Estimates from a network trained on simulations for possibly hypothetical materials (not calculations)

ML-DD-RSH-CAM predicts that F at the As position (F_As) in tetragonal BeZnSi2As4 [I-4, No. 82] (remark: further charges may be stable) has an E(0/-) - E_VBM of 1.2 eV.
ML-DD-RSH-CAM predicts that a S vacancy defect (v_S) in orthorhombic KCu2NbS4 [Ama2, No. 40] (remark: further charges may be stable) has an E(0/-) - E_VBM of 3.2 eV.